Estimated by a model fitted to DFT

| Compound | Space group | System | Functional | Remark | Result |
|---|---|---|---|---|---|
| monoclinic ZrO2 | P2_1/c, #14 | Fe-H pair (Fe_Zr–H_i) | surrogate HSE06 | shallow levels aren't counted | transition level ε(0/1−) measured from the VBM 2.9 eV |
| gallium nitride GaN | - | P-C pair (P_Ga–C_i) | surrogate HSE06 | shallow levels aren't counted | transition level ε(4+/3+) measured from the VBM 0.13 eV |
| Si | - | C-Mn pair (C_i–Mn_i) | ML-HSE06 | shallow levels aren't counted | transition level ε(1+/0) measured from the VBM 0.84 eV |
| HfO2 | Pca21 | Nb on Hf's site next to a vacancy of O | ML-predicted HSE06 | shallow levels aren't counted | transition level ε(1+/0) measured from the VBM 3.82 eV |